Predictions of a model fitted to DFT for materials that may not exist (not first-principles results)

BiFeTaO6 in Fdd2, at 300 K
functional: ML-r²SCAN+U
lattice thermal conductivity without isotope scattering: 2.86 W/m-K

Cs2STe2Ti in C2/m, at 300 K
functional: ML-r²SCAN+rVV10
lattice thermal conductivity without isotope scattering: 0.42 W/m-K

BrMoO4Sm in C2/m
functional: ML-r2SCAN
average lattice thermal conductivity κ_L at room temperature without isotope scattering (Boltzmann transport equation, r2SCAN): 1.40 W/m-K

SbLi2O2(PO4) in Pnma, at 300 K
functional: ML-r²SCAN+U
lattice thermal conductivity without isotope scattering: 2.61 W/m-K

ORuS3W in P3m1, at 300 K
functional: ML-r²SCAN+rVV10
lattice thermal conductivity without isotope scattering: 87 W/m-K

Ca2Pb4S7Sr in P2_1, at 300 K
functional: ML-r²SCAN+rVV10
lattice thermal conductivity without isotope scattering: 1.34 W/m-K

HgBe2Te3 in Cc
functional: ML-r2SCAN
average lattice thermal conductivity κ_L at room temperature without isotope scattering (Boltzmann transport equation, r2SCAN): 3.01 W/m-K

Cs2Hg6S7 in P4_2nm, temperature: 300
functional: ML-r²SCAN+rVV10
average lattice thermal conductivity κ_L at room temperature without isotope scattering (Boltzmann transport equation, r2SCAN): 0.320 W/m-K

CaInPS in R3m, at 300 K
functional: ML-r²SCAN+rVV10
lattice thermal conductivity without isotope scattering: 7.2 W/m-K

CrNaP2S6 in P2_1/c
functional: ML-r²SCAN+rVV10
average lattice thermal conductivity κ_L at room temperature without isotope scattering (Boltzmann transport equation, r2SCAN): 1.64 W/m-K

gallium metaphosphate (GaP3O9) in Cc, at 300 K
functional: ML-r2SCAN
lattice thermal conductivity without isotope scattering: 2.57 W/m-K

Ba2Ca2Na2O10U in Cc
functional: ML-r2SCAN
average lattice thermal conductivity κ_L at room temperature without isotope scattering (Boltzmann transport equation, r2SCAN): 1.33 W/m-K

Ba2CdSe3 in Pnma, at 300 K
functional: ML-r²SCAN+rVV10
lattice thermal conductivity without isotope scattering: 1.48 W/m-K

Li7O6Ta in P2_1/m, temperature: 300
functional: ML-r2SCAN
average lattice thermal conductivity κ_L at room temperature without isotope scattering (Boltzmann transport equation, r2SCAN): 3.5 W/m-K

CuInRuTe4 in I-4
functional: ML-r²SCAN+rVV10
average lattice thermal conductivity κ_L at room temperature without isotope scattering (Boltzmann transport equation, r2SCAN): 4.5 W/m-K

Au5B4C6Rb5 in P4/mmm, at 300 K
functional: ML-r2SCAN
lattice thermal conductivity without isotope scattering: 1.59 W/m-K

LaGaOSe2 in P-1, at 300 K
functional: ML-r2SCAN
lattice thermal conductivity without isotope scattering: 2.80 W/m-K

CaCsInS3 in C2/c, at 300 K
functional: ML-r2SCAN
lattice thermal conductivity without isotope scattering: 1.18 W/m-K

sodium bismuth fluoride (NaBiF4) in Pbcn, at 300 K
functional: ML-r²SCAN+rVV10
lattice thermal conductivity without isotope scattering: 1.30 W/m-K

CeK4La3S8 in R-3m, at 300 K
functional: ML-r²SCAN+rVV10
lattice thermal conductivity without isotope scattering: 3.3 W/m-K

Ca3SbP in Pnma, at 300 K
functional: ML-r²SCAN+rVV10
lattice thermal conductivity without isotope scattering: 1.21 W/m-K

Al6B4Cu2O17 in Cm, at 300 K
functional: ML-r2SCAN
lattice thermal conductivity without isotope scattering: 2.96 W/m-K

AlNO12Si3Ti3 in R3, temperature: 300
functional: ML-r2SCAN
average lattice thermal conductivity κ_L at room temperature without isotope scattering (Boltzmann transport equation, r2SCAN): 9.1 W/m-K

AlBaO6SnY in F-43m, temperature: 300
functional: ML-r2SCAN
average lattice thermal conductivity κ_L at room temperature without isotope scattering (Boltzmann transport equation, r2SCAN): 3.8 W/m-K

Ag3TaSe2S2 in Cmm2
functional: ML-r²SCAN+rVV10
average lattice thermal conductivity κ_L at room temperature without isotope scattering (Boltzmann transport equation, r2SCAN): 1.53 W/m-K

AgBSe2 in R3c, at 300 K
functional: ML-r2SCAN
lattice thermal conductivity without isotope scattering: 0.41 W/m-K

Ca2SnO4 in Pbam
functional: ML-r2SCAN
average lattice thermal conductivity κ_L at room temperature without isotope scattering (Boltzmann transport equation, r2SCAN): 11.9 W/m-K

Ge2HN3 in Cmc2_1, at 300 K
functional: ML-r2SCAN
lattice thermal conductivity without isotope scattering: 38 W/m-K

KTe4Tl2V in Pnma, temperature: 300
functional: ML-r²SCAN+rVV10
average lattice thermal conductivity κ_L at room temperature without isotope scattering (Boltzmann transport equation, r2SCAN): 0.240 W/m-K

Tl3Nb2Cl9 in P63/mmc, at 300 K
functional: ML-r²SCAN+U+rVV10
lattice thermal conductivity without isotope scattering: 0.40 W/m-K

CaS24Sc22Se24Tc in P1, at 300 K
functional: ML-r2SCAN
lattice thermal conductivity without isotope scattering: 1.84 W/m-K

ordered Hg0.25Cd0.5Zn0.25Se in I-4
functional: ML-r²SCAN+rVV10
average lattice thermal conductivity κ_L at room temperature without isotope scattering (Boltzmann transport equation, r2SCAN): 1.30 W/m-K